* PdAu6In2 (P42/mnm): ML-r²SCAN ρ0λ product 11.9 ×10⁻¹⁶ Ω m²
* La8Rh2Pd (C2/m): ML-r2SCAN+rVV10 ρ0λ product 27.0 ×10⁻¹⁶ Ω m²
* CoRuSb6 (Pm): ML-r²SCAN ρ0λ product 52.9 ×10⁻¹⁶ Ω m²
* Ba2Sr2FeCuIrPt (R3m): ML-r2SCAN+rVV10 ρ0λ product 51.8 ×10⁻¹⁶ Ω m²
* Mg3AuRh4 (Pmmm): ML-r²SCAN ρ0λ product 10.0 ×10⁻¹⁶ Ω m²
* ZnNiSb6 (C2/m): ML-r²SCAN ρ0λ product 22.8 ×10⁻¹⁶ Ω m²
* Mg2IrCu (Fm-3m): ML-r²SCAN ρ0λ product 10.5 ×10⁻¹⁶ Ω m²
* CuSb2Te4 (Fd-3m): ML-r²SCAN ρ0λ product 36.2 ×10⁻¹⁶ Ω m²
* ordered BaAl0.5Ga1.5 (Fmmm): ML-r²SCAN ρ0λ product 28.6 ×10⁻¹⁶ Ω m²
* Sc2Rh3Al (Cmmm): ML-r²SCAN ρ0λ product 35.4 ×10⁻¹⁶ Ω m²
* LuMgFe3Ge (P63/mmc): ML-r²SCAN ρ0λ product 28.6 ×10⁻¹⁶ Ω m²
* Mg6Ni16Si7 (Fm-3m): ML-r²SCAN ρ0λ product 19.0 ×10⁻¹⁶ Ω m²